Machine-learning estimates, not calculations

crystal; symmetry; system; method; remark; result
4H-SiC; P63mc; Al on Si's site next to interstitial F; ML-predicted HSE06 hybrid DFT; -; binding energy (positive if they attract) (between neutral defects) 2.75 eV
monoclinic HfO₂; -; Na at an interstitial site next to a W atom occupying a Hf lattice site; surrogate HSE06 hybrid DFT; shallow levels aren't counted; transition level above valence band (+2/+1) 3.27 eV